Estimates, from a fitted model

The ML-estimated work function of CeSm0.05Si2.95N5 is roughly 3.46 eV.